Neural-network predictions for real and hypothetical materials (not calculations):

(010) InLiS2 surface [Pna21] by ML-r2SCAN+rVV10 -> ionization potential (IP) 6.55 eV
(100) BaCaF14Ra2Sc2 surface [I-42d], from the bulk band edges by ML-HSE06 -> ionization potential (IP) 9.31 eV
KN5 [Cmcm] by ML-r²SCAN -> α_V/3 at 300 K 39.5 ×10⁻⁶ K⁻¹
Al0.75Ga0.25As0.6875Sb0.3125/GaAs1−xPx (x = 0.1875) heterostructure grown on AlP(001) by ML-HSE06 with spin–orbit coupling (remark: this method failed a lab check) -> barrier height for holes going from Al0.75Ga0.25As0.6875Sb0.3125 to GaAs0.8125P0.1875 0.28 eV
CaCd3Se11Zn7 [Cmc21] by ML-r²SCAN -> total (electronic + ionic) dielectric constant 9.5
non-crystalline Se64Sb18Te18 by ML-r2SCAN with HSE06's shift (remark: a learned potential made the glass; this method failed a lab check) -> estimated E_g (Tauc) 0.95 eV
(010) Au2Rh surface [Pnnm] by ML-r²SCAN -> E_vac − E_F 5.16 eV
Ga3Ni3Pd2Si2Sr10 [R3] by ML-r²SCAN -> Drude plasma frequency 1.69 eV
non-crystalline HfO2-Al2O3 (molar ratio 81:19) by ML-r2SCAN+rVV10 (remark: a learned potential made the glass) -> dens. 7.94 g/cm³
non-crystalline Ge65Se15Sb14Te6 by ML-r²SCAN (remark: a learned potential made the glass) -> static dielectric constant ε_0 26.4
amorphous Ge53Si16S31 by ML-r²SCAN (remark: a learned potential made the glass) -> static dielectric constant ε_0 15.9
(010) Br2ClRbSr surface [Cmcm], from the bulk band edges by ML-r2SCAN+rVV10 -> ionization potential (IP) 6.21 eV
SrCu2(AsO4)2 [R-3] by ML-HSE06 -> optical permittivity ε_opt 3.39
InSb/AlAs1−xPx (x = 0.25) heterostructure grown on Si0.75Ge0.25(001) by ML-HSE06 with spin–orbit coupling (remark: this method failed a lab check) -> barrier height for electrons going from InSb to AlAs0.75P0.25 0.31 eV
KTa0.5Nb0.5O3/LaAlO3 on NaTa0.75Sb0.25O3(001) by an ML model of a dielectric-dependent hybrid with spin–orbit coupling (remark: this method failed a lab check) -> barrier height for holes going from KTa0.5Nb0.5O3 to LaAlO3 -0.10 eV
As2Hg3O8 [P21/c], O self-interstitial (O_i) by ML-DD-RSH-CAM (remark: further charges may be stable) -> (1+/0) donor level above the valence band 2.09 eV